ML-r2SCAN with HSE06's shift predicts that melt-quenched amorphous Hf14.6La11.7Zr10.2O56.6N7 (remark: a learned potential made the glass; this method failed a lab check) has an estimated E_Tauc of 4.05 eV.
ML-r2SCAN with HSE06's shift gives amorphous Si47Bi27W26 oxide (remark: a learned potential made the glass; this method failed a lab check) an estimated E_Tauc of 4.18 eV.